| Formula | Symmetry | Theory | Shear modulus [GPa] |
|---|---|---|---|
| Ti3GaO | Cmcm | ML-r2SCAN meta-GGA | 90 |
| In2Te2S | R3m | ML-r2SCAN+rVV10 | 13 |
| CaY4As4Se | I4/mmm | ML-GGA-PBEsol | 52 |
| Sc6Zn2W4O23 | P2_1/c | ML-r2SCAN meta-GGA | 75 |
| Al4Zn5Co3Te6Se8 | R3m | ML-r2SCAN meta-GGA | 26 |
| Cd8TeSe2S5 | P1 | ML-r2SCAN meta-GGA | 16 |
| Hf3TeSc | Cmcm | ML-r2SCAN meta-GGA | 49 |
| GaIV2O8 | P-1 | ML-r2SCAN+U | 41 |
| Zr3NbGa2P3O9 | P1 | ML-r2SCAN+rVV10 | 58 |
| Au4SiP10 | R3m | ML-r2SCAN meta-GGA | 46 |
| Ag3Ti8PtO6 | C2/m | ML-r2SCAN+U | 64 |
| La2Pt2In | Cmmm | ML-r2SCAN meta-GGA | 29 |
| RhSbSe4 | C2/m | ML-r2SCAN+rVV10 | 26 |
| Li4CoPoO6 | C2 | ML-r2SCAN+U | 54 |
| Zr9Cu2NiGe6C6 | P4/mmm | ML-r2SCAN meta-GGA | 101 |
| RbNaSr2Sb2 | Cmc21 | ML-r2SCAN+rVV10 | 13 |
| As2S3 (arsenic trisulfide) | Cmc2_1 | ML-r2SCAN+rVV10 | 10 |
| ZnInHg10Pd3Pt3 | C2/c | ML-r2SCAN meta-GGA | 21 |
| Zr6Sc3Ga2Pd3Ru8 | P-3m1 | ML-GGA-PBEsol | 74 |
| Rb2MgHfO2F4 | P4/mmm | ML-r2SCAN meta-GGA | 64 |
| MgAgPd3Au | P4/mmm | ML-r2SCAN meta-GGA | 43 |
| Mg14ZnPtO16 | Pmmm | ML-r2SCAN+U | 118 |
| C22H24N2O6 | I-4 | ML-r2SCAN+rVV10 | 6 |
| GeSi38BC39As | P1 | ML-r2SCAN meta-GGA | 201 |